crystal & symmetry & theory & effective mass of electrons [m_0] \\
\hline
Na₅Hf₂F₁₃ & C2/m, No. 12 & ML-r2SCAN meta-GGA & 0.68 \\